Machine-learning estimates, not calculations

compound & method & remark & interfacial work of separation [J m⁻²] \\
\hline
Nb$_{5}$N$_{6}$(10-10) on Cu$_{3}$Au(100) & surrogate r²SCAN+rVV10 & - & 3.45 \\
PtTe$_{2}$(0001) on BaSe$_{3}$(101) & surrogate r²SCAN+rVV10 & this method failed a lab check: work of separation & 0.39 \\
Pm-3m NiAl(110) on F-43m InP(100) & surrogate r²SCAN+rVV10 & this method failed a lab check: work of separation & 2.17 \\
P63/mmc Ti(10-10) on Immm Li2PdO2(001) & surrogate r²SCAN+rVV10 & this method failed a lab check: work of separation & 4.56 \\
Mo(100) on V(100) & surrogate r²SCAN+rVV10 & - & 5.22 \\
AlB2-type YSi$_{2}$(11-20) on TaSi$_{2}$(0001) & surrogate r²SCAN+rVV10 & - & 2.66 \\
RbH(110) on CsO(010) & surrogate r²SCAN+rVV10 & - & 0.33 \\
ZrS(001) on NaF(100) & surrogate r²SCAN+rVV10 & this method failed a lab check: work of separation & 0.33 \\
Hf$_{2}$Si(211) on Mo$_{2}$C(101) & surrogate r²SCAN+rVV10 & - & 4.23 \\
Fm-3m Pt(111) on P-3m1 Ba5Ta4O15(0001) & surrogate r²SCAN+rVV10 & this method failed a lab check: work of separation & 0.71 \\
PtGe(001) on CaGe$_{2}$O$_{5}$(100) & surrogate r²SCAN+rVV10 & this method failed a lab check: work of separation & 0.78 \\
TiAl(101) on LiI(111) & surrogate r²SCAN+rVV10 & this method failed a lab check: work of separation & 0.61 \\
TiB(001) on ZnCl$_{2}$(010) & surrogate r²SCAN+rVV10 & this method failed a lab check: work of separation & 2.13 \\
Y$_{4}$C$_{5}$(010) on RhSi(111) & surrogate r²SCAN+rVV10 & - & 3.35 \\
Cu(111) on Y$_{3}$GaO$_{6}$(110) & surrogate r²SCAN+rVV10 & this method failed a lab check: work of separation & 0.97 \\
Mo$_{2}$B(211) on AgAlTe$_{2}$(110) & surrogate r²SCAN+rVV10 & this method failed a lab check: work of separation & 1.76 \\